Estimated by a model fitted to DFT

P6₃/mcm Zr₅Si₃(0001) with a P6₃/mcm Sc₅Si₃(0001) overlayer | ML-predicted r2SCAN+rVV10 | work of separation: 3.75 J/m²